Estimated by a model fitted to DFT

| Formula | Functional | Remark | Interfacial work of separation [J/m²] |
|---|---|---|---|
| hafnium monosilicide (001)/pentatungsten trisilicide (110) stack | surrogate r2SCAN+rVV10 | - | 3.66 |
| niobium pentoxide (001)/magnesium metavanadate (10-1) stack | surrogate r2SCAN+rVV10 | - | 0.7 |
| P63/mmc C(0001) on P4/mmm Ba2Nb5O9(001) | surrogate r2SCAN+rVV10 | - | 1.03 |
| cobalt aluminide (110) coating on calcium titanate (100) | surrogate r2SCAN+rVV10 | this method failed a lab check: a work of adhesion's change between two substrates | 1.07 |
| cubic germanium telluride (110)/SrN6(011) stack | surrogate r2SCAN+rVV10 | - | 0.38 |
| tin dioxide (100)/bismuth niobate (110) stack | surrogate r2SCAN+rVV10 | - | 1.58 |
| PrPt2(111)/chromium tetraboride (001) stack | surrogate r2SCAN+rVV10 | - | 3.71 |
| SrHg(110)/nickel disilicide (111) stack | surrogate r2SCAN+rVV10 | - | 1.89 |
| tetrairon nitride (111)/iron platinum (101) stack | surrogate r2SCAN+rVV10 | - | 5.08 |
| Fm-3m ScB12(111) on R-3c Ni3C(01-12) | surrogate r2SCAN+rVV10 | - | 4.95 |
| I4/mmm Y2BiO2(103) on R-3m RbHoO2(10-14) | surrogate r2SCAN+rVV10 | this method failed a lab check: work of separation | 0.9 |
| barium magnesium fluoride (010)/barium zincate (10-12) stack | surrogate r2SCAN+rVV10 | - | 0.93 |
| YIr2(111)/tetragonal germanium dioxide (100) stack | surrogate r2SCAN+rVV10 | this method failed a lab check: work of separation | 2.3 |
| Pnnm FeSe2(010) on R-3m CuInO2(01-12) | surrogate r2SCAN+rVV10 | - | 0.56 |
| potassium tetrachloropalladate(II) (001)/ZnO2H2(001) stack | surrogate r2SCAN+rVV10 | - | 0.47 |
| P63/mmc SrAgP(10-14) on Fm-3m KCl(100) | surrogate r2SCAN+rVV10 | - | 0.44 |